RbNF6 in P1, no. 1 by ML-r2SCAN shifted to the HSE06 gap → direct absorption edge (α = 10 μm⁻¹) 5.67 eV